Neural-network predictions for materials that may not exist (not simulated directly).

Sn2PN3 in Cmc21, (110) surface
functional: ML-r2SCAN
surface formation energy: 0.62 J m⁻²

Na3Fe2F9 in P63/mmc, (0001) surface
functional: ML-r2SCAN+U
surface formation energy: 0.34 J m⁻²